Estimates for ideal, clean interfaces

Within ML-estimated r2SCAN+rVV10, TiTe2(0001) on Ag2SO4(001) (remark: this method failed a lab check: work of separation) is found to have a work of separation (WoS) of 0.4 J/m^2.
an Au(001)/SiO2(100) (rutile structure) stack was studied in ML-estimated r2SCAN+rVV10 (remark: this method failed a lab check: a work of adhesion's change between two substrates), where its interfacial cleavage energy equals 0.4 J/m^2.
Within ML-estimated r2SCAN+rVV10, Cu(100) on Mg3Nb6O11(11-20) (remark: this method failed a lab check: work of separation) is found to have a work of separation (WoS) of 1.55 J/m^2.
Within ML-estimated r2SCAN+rVV10, Pm(0001) on MoP2(010) is found to have a work of separation (WoS) of 2.96 J/m^2.
Co2MnGa(110) on hexagonal MoS2(0001) was studied in ML-estimated r2SCAN+rVV10 (remark: this method failed a lab check: work of separation), where its work of separation (WoS) equals 0.98 J/m^2.
Y(0001) on C-ended Ti3AlC(111) (antiperovskite structure) was studied in ML-estimated r2SCAN+rVV10 (remark: this method has passed no lab check, and failed one on pairs that react), where its interfacial cleavage energy equals 3.43 J/m^2.
Within ML-estimated r2SCAN+rVV10, Mo(110) on HoTl(111) is found to have a work of separation (WoS) of 2.97 J/m^2.
Ca(111) on MoSe2(0001) was studied in ML-estimated r2SCAN+rVV10 (remark: this method failed a lab check: work of separation), where its work of separation (WoS) equals 1.15 J/m^2.
cubic CdSe(110) on CaCl2(110) was studied in ML-estimated r2SCAN+rVV10, where its work of separation (WoS) equals 0.32 J/m^2.
Nb(110) on Pb2ZrTiO6(100) [perovskite (110)] was studied in ML-estimated r2SCAN+rVV10 (remark: this method failed a lab check: work of separation), where its work of separation (WoS) equals 2.9 J/m^2.
Within ML-estimated r2SCAN+rVV10, ThIr5(0001) on TiS2(0001) (remark: this method failed a lab check: work of separation) is found to have a work of separation (WoS) of 2.24 J/m^2.
Hf(10-10) on TiSi2(111) (Fddd) was studied in ML-estimated r2SCAN+rVV10, where its work of separation (WoS) equals 3.8 J/m^2.
AlF3(11-20) on SrZnO2(001) was studied in ML-estimated r2SCAN+rVV10, where its work of separation (WoS) equals 1.55 J/m^2.
Ti2O(10-10) on Tm(0001) was studied in ML-estimated r2SCAN+rVV10, where its work of separation (WoS) equals 3.44 J/m^2.
SnF3(100) on HfS2(0001) was studied in ML-estimated r2SCAN+rVV10, where its work of separation (WoS) equals 0.17 J/m^2.
Within ML-estimated r2SCAN+rVV10, ErAs(100) on Zr2Ni(211) is found to have a work of separation (WoS) of 2.34 J/m^2.
Pm-3m SrMg(100) on Fm-3m NaI(100) was studied in ML-estimated r2SCAN+rVV10 (remark: this method failed a lab check: work of separation), where its work of separation (WoS) equals 0.28 J/m^2.
Within ML-estimated r2SCAN+rVV10, Pm-3m ErMg(110) on Im-3m Cs(110) is found to have a work of separation (WoS) of 0.57 J/m^2.
Within ML-estimated r2SCAN+rVV10, BAs(111)B on ZnTe(110) is found to have a work of separation (WoS) of 0.6 J/m^2.
Within ML-estimated r2SCAN+rVV10, Nb3Te4(10-10) on GeSe(001) (remark: this method failed a lab check: work of separation) is found to have a work of separation (WoS) of 0.89 J/m^2.
cubic C(111) on BaMg2P2(10-11) was studied in ML-estimated r2SCAN+rVV10, where its work of separation (WoS) equals 1.2 J/m^2.
Within ML-estimated r2SCAN+rVV10, FeCo(110) on Ti3AlC(100) is found to have a work of separation (WoS) of 4.34 J/m^2.
Within ML-estimated r2SCAN+rVV10, PtSn(10-10) on Pm(0001) is found to have a work of separation (WoS) of 2.75 J/m^2.
W(110) on TaC(110) (rock salt structure) was studied in ML-estimated r2SCAN+rVV10 (remark: this method has passed no lab check, and failed one on pairs that react), where its interfacial cleavage energy equals 5.45 J/m^2.